Machine-learning estimates, not calculations

At the surrogate r2SCAN+rVV10 level, chromium(110) deposited on tantalum hemicarbide (10-10) shows a work of interfacial separation of 5.43 J/m². According to surrogate r2SCAN+rVV10, C2/m TiO(20-1) on C2/c Ba2ZnO3(001) (remark: this method failed a lab check: work of separation) has a work of interfacial separation of 1.29 J/m². According to surrogate r2SCAN+rVV10, ruthenium(0001) deposited on Pd3Sn(111) has a work of interfacial separation of 3.88 J/m². At the surrogate r2SCAN+rVV10 level, rhenium(0001)/Sc-terminated scandium diboride (0001) (remark: this method has passed no lab check, and failed one on pairs that react) shows a work of separation (WoS) of 4.11 J/m². According to surrogate r2SCAN+rVV10, titanium(10-11) deposited on thallium chloride (110) (remark: this method failed a lab check: work of separation) has a work of interfacial separation of 1.82 J/m². According to surrogate r2SCAN+rVV10, palladium(100) deposited on SrCu2O2(101) (remark: this method failed a lab check: work of separation) has a work of interfacial separation of 1.42 J/m². According to surrogate r2SCAN+rVV10, Pm-3m BaMoO3(111) on Im-3m Na(100) has a work of interfacial separation of 0.92 J/m². At the surrogate r2SCAN+rVV10 level, Ba3SnO(110) deposited on NdPt2(110) shows a work of interfacial separation of 1.78 J/m². According to surrogate r2SCAN+rVV10, Pm-3m TiIr3(100) on Pnma Ru2Si(001) has a work of interfacial separation of 4.86 J/m². At the surrogate r2SCAN+rVV10 level, CuMnAs(001) deposited on titanium monoboride (001) shows a work of interfacial separation of 3.84 J/m². According to surrogate r2SCAN+rVV10, I4/mcm TiSb2(110) on C2/m AlNbO4(001) (remark: this method failed a lab check: work of separation) has a work of interfacial separation of 0.4 J/m². At the surrogate r2SCAN+rVV10 level, CuAu3(110) deposited on Pt3Ge(112) shows a work of interfacial separation of 2.9 J/m². At the surrogate r2SCAN+rVV10 level, pentatitanium trisilicide (0001) deposited on LaGa2(0001) shows a work of interfacial separation of 3.44 J/m². At the surrogate r2SCAN+rVV10 level, NbRh3(110) deposited on diniobium carbide (011) shows a work of interfacial separation of 3.77 J/m². At the surrogate r2SCAN+rVV10 level, Pbam Ti9Se2(010) on Pm-3m TbZn(110) shows a work of interfacial separation of 2.36 J/m². According to surrogate r2SCAN+rVV10, Cu2SnTe3(010) deposited on ditantalum boride (001) has a work of interfacial separation of 2.53 J/m². At the surrogate r2SCAN+rVV10 level, tantalum diantimonide (001) deposited on Cu2SiS3(010) (remark: this method failed a lab check: work of separation) shows a work of interfacial separation of 1.98 J/m². According to surrogate r2SCAN+rVV10, chromium monoboride (010) deposited on tungsten disilicide (001) has a work of interfacial separation of 4.76 J/m². According to surrogate r2SCAN+rVV10, Im-3m Cs(110) on Fm-3m Pt(111) has a work of interfacial separation of 1.58 J/m². According to surrogate r2SCAN+rVV10, tantalum diarsenide (10-1) deposited on titanium(III) oxide (11-20) has a work of interfacial separation of 1.12 J/m². At the surrogate r2SCAN+rVV10 level, iridium(100) deposited on nickel arsenide (10-10) shows a work of interfacial separation of 3.42 J/m². At the surrogate r2SCAN+rVV10 level, P4/nmm TaMoN(001) on I4/mmm SrGa4(112) shows a work of interfacial separation of 1.43 J/m². According to surrogate r2SCAN+rVV10, FeCo(110) deposited on zirconium digermanide (021) has a work of interfacial separation of 2.94 J/m². According to surrogate r2SCAN+rVV10, tetragonal yttrium disilicide (001) deposited on gallium(001) has a work of interfacial separation of 1.45 J/m².